To the reader: each result here is what a machine-learned model estimates the named functional would give, not a calculation or measurement. Some random noise has been added.

For the nearest-neighbour configuration of an added Ni atom on top of the layer and the Li_W substitutional defect in monolayer WSe2, the defect binding energy (pair and separate parts all uncharged, positive means bound) at the ML-HSE06 level of theory is 3.0 eV.
For Sc on the Si sublattice paired with one Zn atom in place of a host Si atom at nearest-neighbour distance in ZrSiO4 (remark: all defects neutral), the binding energy at the ML-HSE06 level of theory is -0.11 eV.
[ML-HSE06] The pair dissociation energy (energy needed to split the neutral pair into isolated neutral defects) for a defect pair in GaP (F-43m) with Cl occupying one P site next to one Sc atom in place of a host Ga atom is 1.0 eV.
Evaluating the pair binding energy for Li on the Ge sublattice with vanadium at a site normally held by Ge as its nearest neighbour in Ge (remark: all defects neutral) with ML-HSE06 gives 2.27 eV.
Using ML-r2SCAN, we find that the segregation energy per dopant atom for the Sc/Si(001) heterointerface hosting a single Zn interstitial (remark: an idealized interface) is about -3.03 eV.
For reference, the ML-HSE06 complex binding energy (sum of the two neutral formation energies minus that of the neutral pair) for an extra Zn atom between lattice sites as a nearest neighbour of a single Cl atom replacing Se in bulk 2H-WSe2 is 0.61 eV.
